Estimates from a network trained on simulations for materials that may not exist:

Be2SnGeAs4 (I-4), interstitial H, in the growth that favours it most; ML-r²SCAN with HSE06 band edges (remark: further charges may be stable); ΔH_f (E_F = E_VBM + E_g/2) 2.0 eV
Al₂SbAs₃Se₃O₆ (Cm), C_Sb, growth conditions giving the lowest defect formation energy; ML-r²SCAN+rVV10 with HSE06 band edges (remark: further charges may be stable); ΔH_f (E_F = E_VBM + E_g/2) 2.7 eV
SiC (F-43m), N_C, growth conditions giving the lowest defect formation energy; ML-r²SCAN with HSE06 band edges (remark: further charges may be stable); ΔH_f (E_F = E_VBM + E_g/2) -0.3 eV
Tb₃O₄F (R-3m), V_F, growth conditions giving the lowest defect formation energy; ML-r²SCAN with HSE06 band edges (remark: further charges may be stable); ΔH_f (E_F = E_VBM + E_g/2) -1.2 eV